Crystal	Space group	Case	Method	Result
OI	F4̄3m, #216	(100) surface plane	ML-r²SCAN+rVV10	ionization energy 6.16 eV
Ra₂CaMoO₆	Fm3̄m, #225	-	ML-r²SCAN	shear modulus 66 GPa